Estimated by a model fitted to DFT

crystal, method, remark, ideal work of separation (W_sep) [J/m²]
P-421c Pd4Se(100) on Fd-3m YPt2(110), estimated r²SCAN+rVV10, -, 3.46
Pmmn Cu3Al(001) on Fm-3m NdSe(100), estimated r²SCAN+rVV10, -, 1.74
Hf2Ge (112) on a BeO (0001)B substrate, estimated r²SCAN+rVV10, this method failed a lab check: work of separation, 1.74
AlInN2 (010) [wurtzite (10-10)] on a SrZn2As2 (10-11) substrate, estimated r²SCAN+rVV10, -, 1.33
fcc Co (110) on a GaF3 (01-12) substrate, estimated r²SCAN+rVV10, this method failed a lab check: work of separation, 0.84
HfH2 (101) on a BaSiO3 (001) substrate, estimated r²SCAN+rVV10, this method failed a lab check: work of separation, 0.83
Cc Cu2GeSe3(010) on Cmce P(010), estimated r²SCAN+rVV10, -, 0.24
Hf (10-10) on a tetragonal ZrO2 (101) substrate, estimated r²SCAN+rVV10, this method failed a lab check: work of separation, 2.28